Output of a DFT surrogate for known or invented materials.

Calculations on orthorhombic GdCu₄ in Imma, orthorhombic with ML-DFT (r2SCAN) yield a bulk modulus K of 110 GPa.
With ML-DD-r2SCANH with spin-orbit coupling, we obtain for triclinic Ce₂ZrAg₄Cl₁₄ in P1, triclinic an estimated band gap of 4.45 eV.
With ML-DFT (r2SCAN), we obtain for the (110) surface of HfTi2C in Cmmm a WF of 3.67 eV.
With ML-DFT (r2SCAN), we obtain for the (0001) surface of Ti9Si3N2 in P-3m1 a WF of 4.15 eV.
With ML-DFT (r2SCAN), we obtain for Sr3Sc2(PO4)4 in P21/c an estimated band gap of 5.27 eV.
Calculations on the (11-1) surface of HoOCl in C2/c with ML-r2SCAN+rVV10 (remark: 4f levels left out) yield an ionization potential of 7.24 eV.
Calculations on Na2Hf4Mg9N4 in P-3m1 with ML-DFT (r2SCAN) yield a resistivity ρ at 300 K of 13.7 uOhm cm.
With ML-DFT (r2SCAN), we obtain for a-Ta₀.₈₁Ti₀.₁₁Ga₀.₀₈O₂.₃₇ (remark: a learned potential made the glass) a total dielectric constant (electronic + ionic) of 18.5.
With ML-DFT (r2SCAN), we obtain for the orthorhombic LiNO₂ (110) surface in Imm2, orthorhombic an ionization potential of 6.36 eV.
With ML-hybrid DFT (HSE06), we obtain for monoclinic ScInO₃ in P2₁/m, monoclinic an estimated band gap of 4.06 eV.
With ML-DFT (r2SCAN), we obtain for Cr₃Ga in contact with Si(111), with C segregated at the interface an interfacial energy per unit area (γ_int) of 1.03 J/m².
With ML-r2SCAN+rVV10, we obtain for P21/c Pd7Se2(001) on F-43m CdTe(100) (remark: this method failed a lab check) a work of separation per unit area of 1.58 J/m².
Calculations on P6/mmm YSi₂(101̄1) on F4̄3m GaP(110) with ML-r2SCAN+rVV10 (remark: this method failed a lab check) yield a work of separation per unit area of 1.02 J/m².
Calculations on TaIr on Ge(110) with ML-DFT (r2SCAN) yield an interfacial energy per unit area (γ_int) of 1.02 J/m².
With ML-DFT (r2SCAN), we obtain for the monoclinic Mg₄RuO₅ (131) surface in C2/m, monoclinic an ionization potential of 3.09 eV.
Calculations on amorphous Hf0.8Sr0.2O1.54N0.17 on monolayer WS2 with ML-r2SCAN with hybrid band edges (remark: a learned potential made the glass; this method failed a lab check) yield a conduction band offset (barrier for electrons) of 2.64 eV.